compound  method  remark  VBO (first layer − the second layer) [eV]
NaNbO3/PbTiO3 on SrTiO3(001)  an ML model of a dielectric-dependent hybrid+SOC  this method failed a lab check  -1.3
Sr0.5Ca0.5HfO3/Ba0.5Sr0.5ZrO3 on KTa0.25Sb0.75O3(001)  an ML model of a dielectric-dependent hybrid+SOC  this method failed a lab check  0.0